Estimated by a model fitted to DFT

Pnnm Pd2B(101) on Pm-3m TbHg(110) by ML-estimated r2SCAN+rVV10 → work of interfacial separation 3 J/m^2
P-6m2 WC (10-10)/I4_1/a BaWO4 (001) by ML-estimated r2SCAN+rVV10 (remark: this method failed a lab check: work of separation) → work of interfacial separation 0.5 J/m^2
Cmcm AgCuS (010)/I-42d MgGeP2 (001) by ML-estimated r2SCAN+rVV10 → work of interfacial separation 1.4 J/m^2
I-42d CuGaS2 (101)/Pm-3m PbTiO3 (110) by ML-estimated r2SCAN+rVV10 → work of interfacial separation 0.8 J/m^2
Pm-3m TmIn3 (110)/Fm-3m K2S (111) by ML-estimated r2SCAN+rVV10 (remark: this method failed a lab check: work of separation) → work of interfacial separation 0.5 J/m^2
P6_3/mmc Lu (0001)/R3m KBrO3 (11-20) by ML-estimated r2SCAN+rVV10 (remark: this method failed a lab check: work of separation) → work of interfacial separation 8.5 J/m^2
P6_3/mcm Zr5Ge3 (10-10)/Pm-3m HoMg (100) by ML-estimated r2SCAN+rVV10 → work of interfacial separation 2.8 J/m^2
Cmce P (010)/Pm-3m Na3OCl (110) by ML-estimated r2SCAN+rVV10 → work of interfacial separation 0.4 J/m^2
Cmcm YGe (010)/Im-3m Cr (100) by ML-estimated r2SCAN+rVV10 → work of interfacial separation 2.3 J/m^2
P6_3/mmc V2AlC (10-10)/P4/mmm PdHg (110) by ML-estimated r2SCAN+rVV10 → work of interfacial separation 1.7 J/m^2
Fm-3m Cs2TeBr6 (100)/I4_1/amd In2S3 (001) by ML-estimated r2SCAN+rVV10 → work of interfacial separation 0.3 J/m^2
Fm-3m Ni (111)/C2/m MnPS3 (001) by ML-estimated r2SCAN+rVV10 (remark: this method failed a lab check: work of separation) → work of interfacial separation 1.3 J/m^2
Pnnm Pd2B (010)/R-3 CaPtF6 (01-12) by ML-estimated r2SCAN+rVV10 (remark: this method failed a lab check: work of separation) → work of interfacial separation 0.8 J/m^2
P4/mmm FePt (100)/Fm-3m PtSn2 (111) by ML-estimated r2SCAN+rVV10 → work of interfacial separation 2.4 J/m^2
Pm-3m TiRu(110) on P213 RuSi(110) by ML-estimated r2SCAN+rVV10 (remark: this method failed a lab check: work of separation) → work of interfacial separation 4.5 J/m^2
Pm-3m ErMg (110)/Fm-3m Mg2Ge (111) by ML-estimated r2SCAN+rVV10 (remark: this method failed a lab check: work of separation) → work of interfacial separation 1.5 J/m^2